Approximate values: calculated results with some random noise added.

Here the ΔEv (Al6Ge5 relative to Th3N4) for R-3c Al6Ge5(11-20) on R-3m Th3N4(0001) is given by approximate r²SCAN+rVV10 with HSE06 band edges as about 0.95 eV.
In this work, the ΔEv (Bi12SiO20 relative to C) for I23 Bi12SiO20(110) on Fd-3m C(110) at the approximate r²SCAN+rVV10 with HSE06 band edges level is about 0.5 eV.
Question: For a film of hexagonal GaN(11-20) on MnTiO3(01-12), what is the ΔEv (GaN relative to MnTiO3) in approximate r²SCAN+rVV10 with HSE06 band edges? Answer: about -0.18 eV.
The ΔEv (BaTiF6 relative to GaF3) for a film of BaTiF6(01-12) on GaF3(10-14), according to approximate r²SCAN+rVV10 with HSE06 band edges, is 1.34 eV.
The approximate r²SCAN+rVV10 with HSE06 band edges data give the ΔEv (SrTe relative to YOF) for Fm-3m SrTe(100) on R-3m YOF(0001) as about 3.03 eV.
Here the ΔEv (AlWO4 relative to WS2) for a film of AlWO4(20-1) on WS2(0001) is given by approximate r²SCAN+rVV10 with HSE06 band edges as about -1.40 eV.
In the approximate r²SCAN+rVV10 with HSE06 band edges description of a film of MgAl2O4(100) on NaCl(100), the ΔEv (MgAl2O4 relative to NaCl) is 0.19 eV.
For a film of rhombohedral InSe(0001) on BiCuS2(100), we find the approximate r²SCAN+rVV10 with HSE06 band edges ΔEv (InSe relative to BiCuS2) to be -0.4 eV.
With the approximate r²SCAN+rVV10 with HSE06 band edges functional, the ΔEv (AlF3 relative to SrGd2O4) for R-3c AlF3(11-20) on Pnma SrGd2O4(001) (remark: 4f levels left out) works out to -4.03 eV.
The value we adopt for the approximate r²SCAN+rVV10 with HSE06 band edges ΔEv (HfO2 relative to Ca2Sn) of a film of tetragonal HfO2(001) on Ca2Sn(001) is about -5.5 eV.
The value we adopt for the approximate r²SCAN+rVV10 with HSE06 band edges ΔEv (Si relative to CdZnTe2) of a film of Si(110) on CdZnTe2(100) [zincblende (110)] is about 0.1 eV.
In approximate r²SCAN+rVV10 with HSE06 band edges, the ΔEv (Lu2O3 relative to ZrO2) associated with Ia-3 Lu2O3(110) on P42/nmc ZrO2(100) is 0.2 eV.
